# Learned estimates of DFT results for real and hypothetical materials

ML-r²SCAN+rVV10 predicts that amorphous Ta2O5–La2O3 (90 mol% Ta2O5, 10 mol% La2O3) (remark: a learned potential made the glass) has a modulus of elasticity in tension of 88 GPa.